Estimated by a model fitted to DFT

monoclinic ZrO2, P on O's site next to Y on Zr's site by surrogate HSE06 -> binding energy for E_F pinned at the conduction band's bottom -0.22 eV
rutile TiO2 in P42/mnm, Ga occupying one Ti site as a nearest neighbour of the Fe_Ti substitutional defect by ML-HSE06 -> binding energy with pair and constituents neutral 0.56 eV
zinc-blende GaAs, Lu_Ga-Be_i pair by surrogate HSE06 -> binding energy of the neutral pair 0.28 eV
tetragonal SrTiO3, Al on the Sr sublattice in the first coordination shell of one Ge atom in place of a host Sr atom by estimated HSE06 (remark: shallow levels aren't counted) -> E_C − ε(+3/+1) 1.09 eV
monoclinic HfO2, extra Cu atom between lattice sites and one O atom in an interstitial position side by side by surrogate HSE06 -> neutral-state association energy 3.91 eV
diamond cubic Si in Fd-3m, Hf on Si's site next to interstitial vanadium (V, which isn't a vacancy) by ML-estimated hybrid DFT (HSE06) (remark: shallow levels aren't counted) -> (2+/1+) thermodynamic transition level above the valence band edge 0.41 eV
zinc-blende ZnSe, nearest-neighbor pair of interstitial Fe and a vacant Zn site by ML-HSE06 (remark: shallow levels aren't counted) -> thermodynamic +2/+1 level above the valence band 0.12 eV
zinc-blende InP in F-43m, interstitial C with substitutional Si on the P site as its nearest neighbour by estimated HSE06 -> binding energy (Fermi level at the conduction band's bottom) 0.42 eV
wurtzite AlN, Ca substituting for Al paired with a N atom at an interstitial site by surrogate HSE06 (remark: shallow levels aren't counted) -> transition level for -2/-4 relative to the VBM 5.32 eV
β-Ga2O3 in C2/m, Fe interstitial beside a Si atom occupying a Ga site by surrogate HSE06 -> binding energy, neutral complex from neutral partners -0.07 eV
Si2N2O in Cmc21, nearest-neighbor pair of a N vacancy and a Zr atom occupying a Si site by estimated HSE06 -> binding energy evaluated at the conduction band's bottom 0.56 eV
crystalline InGaZnO4, with Ga and Zn ordered in rows, Lu_Ga-O_i complex by ML-predicted HSE06 -> fixed-charge binding energy for Lu_Ga(0) + O_i(+1) → Lu_Ga–O_i(+1) 0.37 eV
tetragonal SnO, 1NN complex of F at a site normally held by O with interstitial N by ML-predicted HSE06 -> energy gain upon F_O(+1) + N_i(-1) → F_O–N_i(0) 0.57 eV
β-SiC, 1NN complex of the Sb-on-Si substitution with Cl substituting for Si by estimated HSE06 -> binding energy in the neutral charge state 0.76 eV
bixbyite In2O3, nearest-neighbour pair of the Fe interstitial and Cl at an interstitial site by surrogate HSE06 (remark: shallow levels aren't counted) -> transition level above valence band (+2/+1) 2.1 eV
cubic Y2O3 in Ia-3, Mg occupying one Y site as a nearest neighbour of one O atom in an interstitial position by ML-HSE06 -> binding energy (positive if they attract) (Mg_Y(-1) + O_i(0) → Mg_Y–O_i(-1)) 0.43 eV